Output of a DFT surrogate for real and hypothetical materials:

Formula, Space group, Method, Result
Tl3Au2Ga3, Cmcm, ML-DFT-r2SCAN, energy of formation -0.08 eV/atom
VTe2 contact to 1L-phosphorene, -, ML-r²SCAN+rVV10, unrelaxed work of separation 0.30 J/m²